# Machine-learning estimates for possibly hypothetical materials (not calculations)

Crystal, Theory, Remark, WF_eff [eV]
crystalline Ir in contact with amorphous HfSiO4, ML-r2SCAN, a learned potential made the glass; this method failed a lab check, 5.41
crystalline HfTiN2 on amorphous HfSiO4, ML-r2SCAN, a learned potential made the glass; this method failed a lab check, 3.80
WZn on amorphous HfSiO4, ML-r2SCAN, a learned potential made the glass; this method failed a lab check, 4.14
Ca3Ti in contact with amorphous Al2O3, ML-r2SCAN, a learned potential made the glass; this method failed a lab check, 3.29